Machine-learning estimates, not calculations

indium gallium zinc oxide (P2/m), strontium substitutional on zinc next to a tungsten substitutional on indium (SrZn–WIn), an ordered alloy by ML-DFT-HSE06 (remark: shallow levels aren't counted) -> (+/2+) CTL above the VBM 2.62 eV
α-Al2O3 (R-3c), Be on Al's site next to Na on Al's site by surrogate DFT-HSE06 (remark: shallow levels aren't counted) -> (0/+) CTL above the VBM 0.89 eV
germanium, beryllium in an interstitial position next to oxygen in an interstitial position (Be_i–O_i) by ML-predicted DFT-HSE06 (remark: shallow levels aren't counted) -> (0/2+) CTL above the VBM 0.34 eV
elemental silicon, substitutional nitrogen next to vanadium in an interstitial position by estimated DFT-HSE06 (remark: shallow levels aren't counted) -> (0/+) CTL above the VBM 0.54 eV
monoclinic hafnium(IV) oxide, beryllium in an interstitial position next to nickel in an interstitial position (Be_i–Ni_i) by surrogate DFT-HSE06 (remark: shallow levels aren't counted) -> (2-/-) CTL above the VBM 5.35 eV
alpha-quartz SiO2 (P3221), Zr on Si's site next to interstitial N by ML-DFT-HSE06 (remark: shallow levels aren't counted) -> (+/2+) CTL above the VBM 0.81 eV
wurtzite GaN (P63mc), I on N's site next to Re on Ga's site by ML-DFT-HSE06 (remark: shallow levels aren't counted) -> (4+/5+) CTL above the VBM 0.16 eV
magnesium monoxide, copper substitutional on magnesium next to vanadium in an interstitial position by ML-predicted DFT-HSE06 (remark: shallow levels aren't counted) -> (2-/-) CTL above the VBM 6.52 eV
zirconium(IV) silicate (I41/amd), aluminum substitutional on zirconium next to a sulfur substitutional on oxygen (AlZr–SO) by estimated DFT-HSE06 (remark: shallow levels aren't counted) -> (3+/5+) CTL above the VBM 0.38 eV
diamond (carbon), substitutional nitrogen next to substitutional selenium (NC–SeC) by estimated DFT-HSE06 (remark: shallow levels aren't counted) -> (+/2+) CTL above the VBM 0.68 eV
3C-SiC (F-43m), Pt on Si's site next to a vacancy of C by ML-DFT-HSE06 (remark: shallow levels aren't counted) -> (2-/-) CTL above the VBM 2.2 eV
aluminium nitride, phosphorus substitutional on nitrogen next to nickel in an interstitial position (P_N–Ni_i) by ML-estimated DFT-HSE06 (remark: shallow levels aren't counted) -> (0/+) CTL above the VBM 2.69 eV
hafnium zirconate (Pc), arsenic substitutional on zirconium next to a gallium substitutional on hafnium (AsZr–GaHf), an ordered alloy by ML-predicted DFT-HSE06 (remark: shallow levels aren't counted) -> (2-/0) CTL above the VBM 3.6 eV
sinoite (disilicon dinitride oxide), aluminum substitutional on silicon next to a phosphorus substitutional on oxygen (AlSi–PO) by estimated DFT-HSE06 (remark: shallow levels aren't counted) -> (-/0) CTL above the VBM 2.18 eV
bixbyite diindium trioxide (Ia-3), aluminum substitutional on indium next to an yttrium substitutional on indium (AlIn–YIn) by ML-predicted DFT-HSE06 (remark: shallow levels aren't counted) -> (0/+) CTL above the VBM 0.51 eV
2H-moly disulfide, copper in an interstitial position next to manganese in an interstitial position (Cu_i–Mn_i) by ML-DFT-HSE06 (remark: shallow levels aren't counted) -> (0/+) CTL above the VBM 1.19 eV
baddeleyite (zirconium(IV) oxide), chlorine substitutional on oxygen next to a niobium substitutional on zirconium (ClO–NbZr) by ML-estimated DFT-HSE06 (remark: shallow levels aren't counted) -> (+/2+) CTL above the VBM 3.41 eV
zinc-blende InP (F-43m), B on In's site next to Ti on In's site by estimated DFT-HSE06 (remark: shallow levels aren't counted) -> (0/+) CTL above the VBM 1.01 eV
cadmium(II) telluride, manganese in an interstitial position next to nickel in an interstitial position (Mn_i–Ni_i) by estimated DFT-HSE06 (remark: shallow levels aren't counted) -> (0/+) CTL above the VBM 1.27 eV
rutile tin(IV) oxide, chlorine substitutional on oxygen next to a gallium substitutional on tin (ClO–GaSn) by surrogate DFT-HSE06 (remark: shallow levels aren't counted) -> (+/3+) CTL above the VBM 0.17 eV
anatase (titanium(IV) oxide), manganese substitutional on titanium next to a titanium vacancy defect (MnTi–VTi) by estimated DFT-HSE06 (remark: shallow levels aren't counted) -> (0/+) CTL above the VBM 1.41 eV
rhombohedral perovskite lanthanum aluminium oxide, molybdenum substitutional on lanthanum next to a nickel substitutional on lanthanum (MoLa–NiLa) by estimated DFT-HSE06 (remark: shallow levels aren't counted) -> (0/+) CTL above the VBM 2.58 eV
h-boron nitride, carbon substitutional on nitrogen next to fluorine in an interstitial position (C_N–F_i) by ML-predicted DFT-HSE06 (remark: shallow levels aren't counted) -> (-/0) CTL above the VBM 3.09 eV
wurtzite beryllium monoxide, boron substitutional on beryllium next to a chlorine substitutional on oxygen (BBe–ClO) by ML-DFT-HSE06 (remark: shallow levels aren't counted) -> (0/2+) CTL above the VBM 5.94 eV
β-trisilicon tetranitride, tin substitutional on silicon next to lithium in an interstitial position (Sn_Si–Li_i) by ML-estimated DFT-HSE06 (remark: shallow levels aren't counted) -> (3-/-) CTL above the VBM 5.61 eV
antiferrodistortive strontium titanium trioxide, lithium substitutional on titanium next to a niobium substitutional on strontium (LiTi–NbSr) by ML-predicted DFT-HSE06 (remark: shallow levels aren't counted) -> (2-/-) CTL above the VBM 3.02 eV
monoclinic gallium sesquioxide, gallium vacancy defect next to lithium in an interstitial position (Vac_Ga–Li_i) by ML-predicted DFT-HSE06 (remark: shallow levels aren't counted) -> (0/+) CTL above the VBM 1.19 eV
2H-WS2 (P63/mmc), Si on W's site next to interstitial F by surrogate DFT-HSE06 (remark: shallow levels aren't counted) -> (3-/2-) CTL above the VBM 1.24 eV
aluminium arsenide, titanium substitutional on aluminum next to chromium in an interstitial position (Ti_Al–Cr_i) by estimated DFT-HSE06 (remark: shallow levels aren't counted) -> (0/+) CTL above the VBM 1.37 eV